Neural-network predictions for possibly hypothetical materials

Calculations on a neutral silicon-site vacancy (V(Si)) in Ag2HgSiS4 (Pmn2_1, #31) (Si-rich growth conditions) with ML-r2SCAN meta-GGA yield a formation energy E_f of 4.3 eV.
With ML-r²SCAN+rVV10, we obtain for a neutral magnesium-site vacancy (V(Mg)) in K2MgTe4 (I-42d, #122) (Mg-rich growth conditions) a formation energy E_f of 3.1 eV.